Every entry in this file is a machine-learned estimate of what the listed functional would return, not a calculated or measured result. Some random noise has been added.

Based on estimated HSE06, the defect-defect binding energy for the Sc_i defect in the first coordination shell of the Si_O substitutional defect in hexagonal La2O3 (remark: all defects neutral) is estimated at 2.87 eV.
This section concerns Fe substituting for Te with an extra vanadium atom on the monolayer as its nearest neighbour in monolayer MoTe2 (remark: all defects neutral), whose defect-pair binding energy in estimated HSE06 is about 1.5 eV.
The defect-pair binding energy for the Ca-on-Zr substitution paired with interstitial Ta at nearest-neighbour distance in ZrO2 (P21/c) (remark: all defects neutral), according to estimated HSE06, is about 6.1 eV.
The estimated HSE06 number for the binding energy of a single Cu atom replacing W in the first coordination shell of the La-on-W substitution in WSe2 (P63/mmc) (remark: all defects neutral) is 0.9 eV.
For the pairing energy (isolated neutral defects minus neutral pair, positive if bound) of the first-neighbour pair formed by an interstitial Co atom and Te occupying one O site in anatase TiO2, estimated HSE06 yields about -0.1 eV.
As for substitutional Mo on the Ga site in the first coordination shell of Ti at a site normally held by Ga in Ga2O3 (C2/m) (remark: all defects neutral), the binding energy with estimated HSE06 comes out at 0.0 eV.
